At the ML-r²SCAN+rVV10 level, B1 Ca3 I3 N2 in Cmcm, orthorhombic shows a hole mass of 2.91 m_e.